Machine-learning estimates for known or invented materials (not simulated directly).

We ran ML-DFT-r2SCAN on UPBi (I4/mmm) and found that its reflectivity for light of wavelength 633 nm is 52.7 %. We ran ML-DFT-r2SCAN on Mn16Sc8Ge12B9C3 (C2/c) and found that its charge-current spin polarization P_j is 5 %. We ran ML-r²SCAN shifted to the HSE06 gap on NbHfBaKO6 (F-43m) and found that its long-wavelength refractive index is 2.11. When IrSn4La5 (P4/mmm) is calculated with ML-DFT-r2SCAN, the ρ × λ (best axis) is 21.7 ×10⁻¹⁶ Ω m². We ran ML-HSE06 with spin–orbit coupling on the CdSe1−xTex (x = 0.625)/Cd0.3125Mg0.6875S0.1875Te0.8125 heterojunction, strained to CdTe (001) and found that its estimated E_g(CdSe0.375Te0.625) is 1.05 eV. We ran ML-DFT-r2SCAN on Pd2BaAs2 (Cmcm) and found that its Θ_D from the first moment of the phonon DOS is 233 K. We ran ML-DFT-r2SCAN on PdCuVLi2O8 (P-42_1m) and found that its largest longitudinal open-circuit electric field per unit uniaxial stress is 24 mV m/N. We ran ML-r²SCAN+U on W2Mn2AcCaO9 (Pmma) and found that its mean atomic volume is 12.4 Å3/atom.